ML-HSE06 predicts that H_{i} in majindeite (Mg2Mo3O8) (remark: further charges may be stable) has a transition level above valence band (0/-1) of 2.73 eV.
ML-HSE06 gives V_{Cd} in CdSe (space group F-43m, no. 216) (remark: further charges may be stable) a transition level above valence band (0/-1) of 0.70 eV.
ML-r2SCAN+rVV10 with HSE06 band edges predicts that C_{Sb} in K2LiSb (space group Cmcm, no. 63) (remark: further charges may be stable) has a transition level above valence band (0/-1) of 1.55 eV.
ML-HSE06 gives Te on Sb's site in K2Na2CdSbAs (space group R3m) (remark: further charges may be stable) a transition level above valence band (0/-1) of 1.24 eV.
ML-r2SCAN+rVV10 with HSE06 band edges gives V_{Mn} in MgMn5Se6 (space group C2/m, no. 12) (remark: further charges may be stable) a transition level above valence band (0/-1) of 0.28 eV.
ML-DD-RSH-CAM predicts that Si_{As} in Ga2Ge2AsTe (space group R-3m, no. 166) (remark: further charges may be stable) has a transition level above valence band (0/-1) of 0.00 eV.
ML-DD-RSH-CAM predicts that Ni on Cu's site in Mg2In10Cu3S20 (space group P-1) (remark: further charges may be stable) has a transition level above valence band (0/-1) of 2.25 eV.
ML-HSE06 predicts that P_{i} in Al8BiP7 (space group F-43m, no. 216) (remark: further charges may be stable) has a transition level above valence band (0/-1) of 0.95 eV.
ML-HSE06 predicts that N_{O} in orthorhombic perovskite SrHfO3 (space group Pnma, no. 62) (remark: further charges may be stable) has a transition level above valence band (0/-1) of 2.22 eV.
ML-HSE06 gives O_{i} in RbPaAs2O6 (space group R-3, no. 148) (remark: further charges may be stable) a transition level above valence band (0/-1) of 1.84 eV.
ML-r2SCAN with HSE06 band edges predicts that N_{S} in SrCuScSe2S (space group Cmcm, no. 63) (remark: further charges may be stable) has a transition level above valence band (0/-1) of 0.02 eV.
ML-r2SCAN with HSE06 band edges predicts that Li_{Cd} in K2CdO2 (space group Pbcn, no. 60) (remark: further charges may be stable) has a transition level above valence band (0/-1) of 1.41 eV.